ML-DFT (r2SCAN) predicts that monoclinic Rh2OS2 (space group P2_1/c) has an electron effective mass of 1.72 m_0.
ML-r2SCAN+rVV10 gives LiZnCd2Sn4Br15 (space group P312) an electron effective mass of 0.65 m_0.